Rough figures, taken from calculations and perturbed at random.

Based on approximate r2SCAN meta-GGA, the migration barrier for 3D percolation for Ge migration by the vacancy mechanism in Sc2O3 (Ia-3, bixbyite, on Sc's site, paired with a vacancy of Sc, charge -2) is estimated at 2.42 eV.
Within approximate HSE06 hybrid DFT, the barrier height for electrons going from GaN to AlN for the interface of AlN on GaN(0001) comes to about 1.4 eV.
Approximate HSE06+SOC | Sn for Ge in the film (site 1, with 1 Ti and 4 Ge as neighbours) at a contact of amorphous Ti0.33(Si,Ge)0.67 on Si0.5Ge0.5, sample 2 | energy change on segregation from the bulk | -0.19 eV
Based on approximate HSE06 hybrid DFT, the metastable charge-state transition level (3−/2−) referenced to the VBM for interstitial O next to interstitial O in HfZrO4 (Pc, an ordered alloy) is estimated at 2.1 eV.
